# Estimates from a network trained on simulations for possibly hypothetical materials

[ML-r2SCAN and r2SCAN+rVV10] Li2Ag6Pb11I6Br24 in Pma2: normal-incidence reflectivity from ε_∞ = 0.157